Learned estimates of DFT results for known or invented materials

[ML-DFT-r2SCAN] trigonal O2 Se1 Y2 in P-3m1, at a temperature of 300 K: 4ph percentage of the scattering rate of heat-carrying modes = 4.79
[ML-r2SCAN+rVV10] cubic Ge1 Na8 Sb4 in Fd-3m, at a temperature of 300 K: 4ph percentage of the scattering rate of heat-carrying modes = 8.9
[ML-DFT-r2SCAN] tetragonal Ba1 Ge1 Na2 O4 in I-42m, at a temperature of 300 K: 4ph percentage of the scattering rate of heat-carrying modes = 14.7
[ML-DFT-r2SCAN] Mg2GeTe4 in Pnma, at 300 K: 4ph percentage of the scattering rate of heat-carrying modes = 7.1
[ML-r2SCAN+rVV10] rhombohedral ordered Hg0.2Cd0.8S in R3m, at a temperature of 300 K: 4ph percentage of the scattering rate of heat-carrying modes = 34.9
[ML-DFT-r2SCAN] GeSb2O6 in Cc, at 300 K: 4ph percentage of the scattering rate of heat-carrying modes = 5.48
[ML-DFT-r2SCAN] cubic ordered Na0.25Li2.75P in Pm-3m, at a temperature of 300 K: 4ph percentage of the scattering rate of heat-carrying modes = 14.1
[ML-r2SCAN+rVV10] rhombohedral Ba3 In1 S6 Y1 in R-3c, at a temperature of 300 K: 4ph percentage of the scattering rate of heat-carrying modes = 4.58
[ML-r2SCAN+rVV10] PtSe2 in Fdd2, at 300 K: 4ph percentage of the scattering rate of heat-carrying modes = 4.47
[ML-DFT-r2SCAN] Ca3Si4Sn3Ge2O18 in P-1, at 300 K: 4ph percentage of the scattering rate of heat-carrying modes = 12.6
[ML-DFT-r2SCAN] Hg5SeS4 in I-4m2, at 300 K: 4ph percentage of the scattering rate of heat-carrying modes = 44.0
[ML-DFT-r2SCAN] monoclinic Ge2 Na2 O7 Zr1 in C2/c, at a temperature of 300 K: 4ph percentage of the scattering rate of heat-carrying modes = 22.6
[ML-r2SCAN+rVV10] monoclinic ordered BaTe0.2S0.8 in C2/m, at a temperature of 300 K: 4ph percentage of the scattering rate of heat-carrying modes = 7.0
[ML-DFT-r2SCAN] tetragonal Al2 S8 Zn5 in I-4m2, at a temperature of 300 K: 4ph percentage of the scattering rate of heat-carrying modes = 8.4
[ML-DFT-r2SCAN] AgCrS2 in I-42d, at 300 K: 4ph percentage of the scattering rate of heat-carrying modes = 30.9
[ML-DFT-r2SCAN] trigonal Nd2 O2 Se1 in P-3m1, at a temperature of 300 K: 4ph percentage of the scattering rate of heat-carrying modes = 5.56
[ML-r2SCAN+rVV10] hexagonal K1 Ta1 Te2 in P6_3/mmc, at a temperature of 300 K: 4ph percentage of the scattering rate of heat-carrying modes = 6.6
[ML-DFT-r2SCAN] Y2BeZnAs2O2 in P-4m2, at 300 K: 4ph percentage of the scattering rate of heat-carrying modes = 7.7
[ML-r2SCAN+rVV10] Cs2PtCl6 in Fm-3m, at 300 K: 4ph percentage of the scattering rate of heat-carrying modes = 14.3
[ML-r2SCAN+rVV10] Ga7Te10 in R32, at 300 K: 4ph percentage of the scattering rate of heat-carrying modes = 11.1
[ML-DFT-r2SCAN] monoclinic Ga2 O5 Pt1 in C2/m, at a temperature of 300 K: 4ph percentage of the scattering rate of heat-carrying modes = 5.49
[ML-r2SCAN+U] perovskite InCoO3 in Pnma, at a temperature of 300 K: 4ph percentage of the scattering rate of heat-carrying modes = 8.9
[ML-DFT-r2SCAN] MgZn4Cu6O8 in R-3c, at 300 K: 4ph percentage of the scattering rate of heat-carrying modes = 15.2
[ML-DFT-r2SCAN] Ba5Re3O15Cl in P21/c, at 300 K: 4ph percentage of the scattering rate of heat-carrying modes = 16.4
[ML-DFT-r2SCAN] Bi2In4O9 in Pbam, at 300 K: 4ph percentage of the scattering rate of heat-carrying modes = 12.7
[ML-DFT-r2SCAN] orthorhombic Ge3 Hg3 N10 Nb1 Si2 in Pna2_1, at a temperature of 300 K: 4ph percentage of the scattering rate of heat-carrying modes = 12.3
[ML-DFT-r2SCAN] triclinic Cd2 S1 Se7 Si3 in P1, at a temperature of 300 K: 4ph percentage of the scattering rate of heat-carrying modes = 10.7
[ML-DFT-r2SCAN] Ca3Al3SbSi2O14 in P321, at 300 K: 4ph percentage of the scattering rate of heat-carrying modes = 20.7
[ML-DFT-r2SCAN] orthorhombic La2 Se4 Sr1 in Pnma, at a temperature of 300 K: 4ph percentage of the scattering rate of heat-carrying modes = 10.5
[ML-DFT-r2SCAN] rhombohedral As6 O24 Zn1 Zr4 in R-3, at a temperature of 300 K: 4ph percentage of the scattering rate of heat-carrying modes = 30.0
[ML-DFT-r2SCAN] tetragonal As4 Ga2 Mg1 Si1 in I-42m, at a temperature of 300 K: 4ph percentage of the scattering rate of heat-carrying modes = 8.8
[ML-DFT-r2SCAN] tetragonal Be3 C4 P8 Ra5 Sb2 in P4_2/m, at a temperature of 300 K: 4ph percentage of the scattering rate of heat-carrying modes = 9.6